Values estimated by a neural network for real and hypothetical materials.

We ran ML-HSE on MoO2ClF in Cc, no. 9 and found that its predicted energy gap is 3.55 eV.
When AgLu3K5Cs6F23 in Fm-3m, no. 225 is calculated with ML-HSE, the predicted energy gap is 2.30 eV.
When HfRhGePt in F-43m, no. 216 is calculated with ML-HSE, the predicted energy gap is 0.00 eV.
When magnesium zinc tin fluoride (Mg2ZnSnF8) in P2/m, no. 10 is calculated with ML-HSE, the predicted energy gap is 4.69 eV.